Rough figures, taken from calculations and perturbed at random.

When the Ge/Si(110) heterostructure with an interfacial Ge or Si atom replaced by B (0.8 x 10^14 cm^-2) is treated with approximate r2SCAN meta-GGA, the solute segregation energy ΔE_seg referenced to a bulk-like site in Si is -0.30 eV.
For P for Si in plane 2 (site 2, with 1 Co and 4 Si as neighbours) at a contact of amorphous Co0.50Si0.50 on Si, sample 1, the n-SBH change at the approximate r²SCAN (VASP, relaxed) level of theory is -0.03 eV.
The E_bind for (Sr(Hf)-Y(Hf))′ formed from Sr(Hf)× + Y(Hf)′ (isolated defects minus complex) that approximate HSE06 hybrid DFT assigns to Sr on Hf's site next to Y on Hf's site in monoclinic HfO2 (P21/c) (remark: the host may rearrange around Sr_Hf–Y_Hf(-1); the host may rearrange around Sr_Hf(0)) is 0.2 eV.
Estimated Em along [0 0 1] for interstitial zirconium diffusion in orthorhombic Si₂N₂O (Cmc2₁, no. 36, charge state +2, unpaired electrons: 2) (approximate HSE06 hybrid DFT): about 1.2 eV.
Q: What is the approximate r2SCAN meta-GGA average segregation energy per defect for a Σ3(111) grain boundary in Rh with H in hole 1? A: -0.4 eV.
Turning to a substitutional niobium impurity at the hafnium site adjacent to a substitutional indium impurity at the hafnium site in baddeleyite-type HfO₂, the approximate r2SCAN meta-GGA ε(−1/−2) − Ev amounts to 4.64 eV.
